Surrogate-model predictions (not calculations):

(10-10) trigonal NbLi2F6 surface (P-31m), from the bulk band edges
functional: ML-HSE06 hybrid DFT
ionization energy: 4.85 eV

CaY2O4 (Pnma)
functional: ML-r2SCAN, with HSE06's ε∞
static dielectric constant ε0: 23.6

Mg3Si4O10(OH)2 in bilayer form
functional: ML-r2SCAN+rVV10
remark: this method failed a lab check
W_sep: 0.247 J m-2

hexagonal tungsten disulfide (WS2) (P6_3/mmc), (0001) face
functional: ML-r2SCAN+rVV10
ionization energy: 5.58 eV